Crystal & Functional & GB segregation free energy [eV] \\
\hline
Nb in Al at 550 K & ML-r²SCAN & -0.38 \\